{"compound": "Al2IrSr", "space_group": "Cmcm", "method": "ML-r2SCAN", "Drude plasma energy ħΩ_p [eV]": 4.18}
{"compound": "InScTc7W6", "space_group": "Cm", "method": "ML-r2SCAN", "Drude plasma energy ħΩ_p [eV]": 3.31}
{"compound": "N3TiZr2", "space_group": "Cmc2_1", "method": "ML-r2SCAN", "Drude plasma energy ħΩ_p [eV]": 3.72}
{"compound": "C4Ge3Ti8", "space_group": "P-62m", "method": "ML-r2SCAN", "Drude plasma energy ħΩ_p [eV]": 3.11}